Estimates, from a fitted model

For each compound: ML-estimated Debye temperature [K]; ML-estimated melting point T_m [kelvin]; ML-estimated volume per atom [Å³ per atom]
Sn₀.₇Sb₀.₃Au = 150, 684, 22.4
ZnAgAs = 230, 1017, 18.55
AlSiGe = 394, 850, 18.75
NbGa = 394, 1862, 16.41
La₃Sb₆Au₂₀ [Fm3̄m] = 158, 1182, 20.6
RbCs₂GaAgF₇ = 229, 950, 18.50
Ga₁₇O₁₅ = 397, 1594, 14.59
Zr(CrO₄)₂ = 368, 1190, 14.56
Bi₁.₂₅Sb₀.₇₅Te₀.₈₅Se₂.₁₅ = 178, 926, 29.2
GdCu₃Sn₄O₁₂ = 512, 1762, 11.27
FeAu₀.₇₇Ni₀.₂₃ = 255, 1409, 14.10
Fe₁.₀₁₂Si₁.₈₈Al₀.₁₂ = 723, 1527, 12.46
La₂CdN₃ = 334, 1715, 17.05
AsCoTe = 390, 1307, 18.08
Se0.75S0.25 [P3221] = 156, 472, 26.4
Ga₅Co = 317, 709, 15.80
Fe0.81Co0.19As2 = 477, 1252, 15.35
Ni₆SbW₆ = 361, 1864, 13.49
Hg2Ir2S7 [Fd-3m] = 226, 1235, 19.24
K4Ta6O17 = 402, 1886, 14.11
ErHfNbCuGe = 294, 1743, 18.90
Pd0.2Ca0.8Al5 = 426, 1111, 19.05
AlZn₃Cu₆ = 327, 1077, 12.74
Sm₂CdSi₂ = 339, 1750, 22.2
YNb2BiO6 = 359, 1687, 14.07
TaAu0.03C0.97 [Fm-3m] = 562, 3803, 11.07
Al₀.₉Ga₀.₁Te = 205, 1073, 29.6
CeONi₂ = 289, 1660, 14.15
Sr₀.₅Ca₀.₅ = 176, 1000, 49.4
CrAs₂ = 431, 1324, 16.08
CdH4Ge5N10 = 468, 1149, 11.55
Pr₄Au₂InGe₄ = 252, 1533, 23.3